Estimated by a model fitted to DFT

compound; method; remark; work of separation W_sep [J/m2]
P63/mmc V2AlC(0001) on P63/mmc K3P(10-10); estimated r2SCAN+rVV10; this method failed a lab check: work of separation; 0.7